Machine-learning estimates (not first-principles results):

Crystal & Space group & Method & Remark & Result \\
\hline
Be2 Se3 Zn1(310) surface & Pna2$_1$, no. 33 & ML-r2SCAN+rVV10 & - & E$_{surf}$ 0.59 J/m² \\
lanthanum oxide (01$\bar{1}$1) [P$\bar{3}$m1]/molybdenum disulfide (0001) [P6$_3$/mmc] & - & ML-r2SCAN+rVV10 & this method failed a lab check & W$_{sep}$ 0.42 J/m² \\
C$_6$H$_{12}$FeSr$_8$O$_8$ & P$\bar{1}$, no. 2 & ML-HSE06 & - & high-frequency dielectric constant 3.22 \\
K2Pb(SeO4)2 & C2/m & ML-r2SCAN & - & static k value 15.2 \\